Estimates for ideal, clean interfaces

Crystal, Method, Remark, Result
Au(111) on GdGaO3(100), ML-predicted r2SCAN+rVV10, this method failed a lab check: work of separation, ideal work of separation (W_sep) 1 J m⁻²
IrO2(110) on BP(110), ML-predicted r2SCAN+rVV10, this method failed a lab check: work of separation, ideal work of separation (W_sep) 2.2 J m⁻²
CuS(0001) on Y4C5(010), ML-predicted r2SCAN+rVV10, -, ideal work of separation (W_sep) 4 J m⁻²
ZnGa2Se4(100) on TmOI(001), ML-predicted r2SCAN+rVV10, -, ideal work of separation (W_sep) 0.1 J m⁻²
ferroelectric orthorhombic ZrO2(100) on LiTa3O8(110), ML-predicted r2SCAN+rVV10, -, ideal work of separation (W_sep) 1 J m⁻²
ZrB2(0001) on CuInS2(101), ML-predicted r2SCAN+rVV10, this method failed a lab check: work of separation, ideal work of separation (W_sep) 3.3 J m⁻²
Fm-3m SrO(100) on I-42d MgGeP2(001), ML-predicted r2SCAN+rVV10, -, ideal work of separation (W_sep) 0.7 J m⁻²
Fm-3m Ag(100) on R32 Ga7Te10(01-12), ML-predicted r2SCAN+rVV10, this method failed a lab check: work of separation, ideal work of separation (W_sep) 1 J m⁻²
Nb6C5(021) on BiOCl(001), ML-predicted r2SCAN+rVV10, this method failed a lab check: work of separation, ideal work of separation (W_sep) 0.9 J m⁻²
WB(112) on HoTe(100), ML-predicted r2SCAN+rVV10, -, ideal work of separation (W_sep) 2.2 J m⁻²
CoPt(101) on Al4CO4(110), ML-predicted r2SCAN+rVV10, this method failed a lab check: work of separation, ideal work of separation (W_sep) 0.9 J m⁻²
ScSb(100) on OsSi(100), ML-predicted r2SCAN+rVV10, this method failed a lab check: work of separation, ideal work of separation (W_sep) 2.5 J m⁻²
Cr(110) on SnO2(110) (rutile structure), ML-predicted r2SCAN+rVV10, this method failed a lab check: a work of adhesion's change between two substrates, separation work 2.9 J m⁻²
Pm-3m ScPt3(110) on Fm-3m CaO(100), ML-predicted r2SCAN+rVV10, this method failed a lab check: work of separation, ideal work of separation (W_sep) 1.2 J m⁻²
Pt(111) on BiI3(0001), ML-predicted r2SCAN+rVV10, this method failed a lab check: work of separation, ideal work of separation (W_sep) 0.8 J m⁻²
Au(110) on tetragonal MoO2(100), ML-predicted r2SCAN+rVV10, -, ideal work of separation (W_sep) 0.7 J m⁻²
Ir2Si(010) on CaMoO4(001), ML-predicted r2SCAN+rVV10, this method failed a lab check: work of separation, ideal work of separation (W_sep) 0.9 J m⁻²
P63/mmc BaAgSb(10-12) on P63/mmc BN(0001), ML-predicted r2SCAN+rVV10, -, ideal work of separation (W_sep) 0.3 J m⁻²
Fm-3m NbN(100) on Ibam Ba2ZnSb2(010), ML-predicted r2SCAN+rVV10, this method failed a lab check: work of separation, ideal work of separation (W_sep) 0.9 J m⁻²
Zr2Se(100) on Pt(111), ML-predicted r2SCAN+rVV10, -, ideal work of separation (W_sep) 3.5 J m⁻²
NdPt2(100) on HfC(100), ML-predicted r2SCAN+rVV10, -, ideal work of separation (W_sep) 2.5 J m⁻²
Si2N2O(110) on Ca2V2O7(100), ML-predicted r2SCAN+rVV10, -, ideal work of separation (W_sep) 2 J m⁻²
Fm-3m Ca(110) on P63/mcm Hf5Ge3(10-10), ML-predicted r2SCAN+rVV10, -, ideal work of separation (W_sep) 1.8 J m⁻²
LaMg2(111) on RuO2(110), ML-predicted r2SCAN+rVV10, -, ideal work of separation (W_sep) 5 J m⁻²